# ML estimates for real and hypothetical materials

We ran ML-r²SCAN+rVV10 on a (01-12)-oriented surface of trigonal Na4O12Ti5 and found that its ionization energy is 6.08 eV.